Estimates for ideal, clean interfaces

crystal  functional  remark  interface separation energy [J/m2]
α-Al(100) deposited on rhombohedral KNdS2(0001)  ML-r2SCAN+rVV10  this method failed a lab check: work of separation  0.3
Pm-3m NdHg(100) on Pa-3 FeS2(100)  ML-r2SCAN+rVV10  this method failed a lab check: work of separation  3.7
tetragonal W5Si3(110) deposited on hexagonal Ru(10-10)  ML-r2SCAN+rVV10  -  5.4
C49 ZrSi2(021) deposited on tetragonal TaP(001)  ML-r2SCAN+rVV10  -  3.9